Estimates, from a fitted model

ML-estimated melting point [K]
CaNi [Cmcm]: 1023
PbBr4 (lead tetrabromide): 394
Zr3Ge: 2024
LaZn3 [P63/mmc]: 1178
Gd3In5: 1525
ZrSn3: 1323
Pt3Rh5: 2107
SnH2: 299
KS2 (potassium tetrasulfide): 628
Cs3Ni3RuCl12: 780
Ge9K4: 873
Er26Ru8F9: 1507
SrCu: 877
SI: 350
Sm26Co8S9: 1319
Ta(PdGe)6: 1207